Estimates for ideal, clean interfaces

P63/mmc Ru (10-10)/F-43m BeTe (110) interface by ML-estimated r²SCAN+rVV10 (remark: this method failed a lab check: work of separation) → work of interfacial separation 2.04 J/m²
Fm-3m HfN (100)/Pbcn W2C (111) interface by ML-estimated r²SCAN+rVV10 → work of interfacial separation 3.38 J/m²
P63/mmc Ta4AlC3(0001) on R-3c LaAlO3(01-12) by ML-estimated r²SCAN+rVV10 (remark: this method failed a lab check: work of separation) → work of interfacial separation 1.63 J/m²
Fd-3m ZnAl2O4(100) on R-3m NaLuS2(10-14) by ML-estimated r²SCAN+rVV10 → work of interfacial separation 1.58 J/m²
Pna21 ZnSiN2(010) on P21 HfZrO4(001) [ferroelectric hafnia (100)] by ML-estimated r²SCAN+rVV10 → work of interfacial separation 3.13 J/m²
P63/mmc CuS(0001) on P63/mmc Hf(0001) by ML-estimated r²SCAN+rVV10 → work of interfacial separation 3.75 J/m²
Rh (111)/polar orthorhombic hafnia-structured ZrO2 (100) interface by ML-estimated r²SCAN+rVV10 (remark: this method failed a lab check: a work of adhesion's change between two substrates) → work of separation (WoS) 1.6 J/m²
Fe (110)/C-terminated Ti3AlC (111) interface by ML-estimated r²SCAN+rVV10 (remark: this method has passed no lab check, and failed one on pairs that react) → work of separation (WoS) 4.77 J/m²
P-3m1 Ta2C (0001)/Fm-3m HfN (100) interface by ML-estimated r²SCAN+rVV10 → work of interfacial separation 2.95 J/m²
Cmcm Hf3AlN (001)/P-3m1 CaCd2As2 (0001) interface by ML-estimated r²SCAN+rVV10 (remark: this method failed a lab check: work of separation) → work of interfacial separation 1.67 J/m²
La(001) on Si-ended Mo3Si(110) (A15 structure) by ML-estimated r²SCAN+rVV10 (remark: this method has passed no lab check, and failed one on pairs that react) → work of separation (WoS) 2.76 J/m²
P4/mmm FeNi (100)/I41/amd YPO4 (100) interface by ML-estimated r²SCAN+rVV10 (remark: this method failed a lab check: work of separation) → work of interfacial separation 0.93 J/m²
La (001)/LaScO3 (010) interface by ML-estimated r²SCAN+rVV10 (remark: this method failed a lab check: a work of adhesion's change between two substrates) → work of separation (WoS) 2.07 J/m²
Im-3m W(110) on Fm-3m NaCl(100) by ML-estimated r²SCAN+rVV10 (remark: this method failed a lab check: work of separation) → work of interfacial separation 0.3 J/m²
Pm-3m BaMoO3 (110)/Cmc21 Sr2Nb2O7 (010) interface by ML-estimated r²SCAN+rVV10 (remark: this method failed a lab check: work of separation) → work of interfacial separation 1.11 J/m²
Pm-3m RbCaF3 (100)/Fm-3m CaS (100) interface by ML-estimated r²SCAN+rVV10 → work of interfacial separation 0.64 J/m²
I-43m Pd16S7(110) on Pmmn Ag3Sn(001) by ML-estimated r²SCAN+rVV10 → work of interfacial separation 2.27 J/m²
P63/mmc YSF(10-10) on Pm-3m BaZrO3(100) by ML-estimated r²SCAN+rVV10 → work of interfacial separation 0.65 J/m²
P63/mmc Hf (0001)/R-3m PtTe (0001) interface by ML-estimated r²SCAN+rVV10 → work of interfacial separation 2.32 J/m²
Pm-3m TiRe (100)/Pm-3m Cu3Au (100) interface by ML-estimated r²SCAN+rVV10 → work of interfacial separation 4.24 J/m²
I4/mmm Sr3Ti2O7 (001)/Cmcm BaZnOS (010) interface by ML-estimated r²SCAN+rVV10 → work of interfacial separation 0.38 J/m²
P6222 NbSi2(0001) on Pm-3m NdHg(111) by ML-estimated r²SCAN+rVV10 → work of interfacial separation 2.49 J/m²
P-6m2 WC (10-10)/P6/mmm LaGa2 (0001) interface by ML-estimated r²SCAN+rVV10 → work of interfacial separation 3.54 J/m²
Pm-3m VIr3 (111)/P-3m1 BaMg2Bi2 (0001) interface by ML-estimated r²SCAN+rVV10 (remark: this method failed a lab check: work of separation) → work of interfacial separation 2.26 J/m²
Zr (0001)/N-terminated Ti3AlN (001) interface by ML-estimated r²SCAN+rVV10 (remark: this method has passed no lab check, and failed one on pairs that react) → work of separation (WoS) 3.61 J/m²
P-31c Ti3O (0001)/Pm-3m HoTl (111) interface by ML-estimated r²SCAN+rVV10 → work of interfacial separation 3.1 J/m²
Imma Ca3GeO (110)/Fm-3m Rb2PtCl6 (111) interface by ML-estimated r²SCAN+rVV10 → work of interfacial separation 1.64 J/m²
P41212 SiO2 (001)/I41/a HfGeO4 (001) interface by ML-estimated r²SCAN+rVV10 → work of interfacial separation 2.77 J/m²
Fddd TiGe2 (010)/P63/mmc Ru (10-10) interface by ML-estimated r²SCAN+rVV10 → work of interfacial separation 4.15 J/m²
Ba (110)/AlN (10−10) interface by ML-estimated r²SCAN+rVV10 (remark: this method failed its lab check) → work of separation (WoS) 1.58 J/m²
C2 BaTi2O5 (10-1)/F-43m SiGe (110) interface by ML-estimated r²SCAN+rVV10 → work of interfacial separation 1.42 J/m²
P63/m Nb3Se4 (10-10)/I4/mmm MoSi2 (001) interface by ML-estimated r²SCAN+rVV10 → work of interfacial separation 1.9 J/m²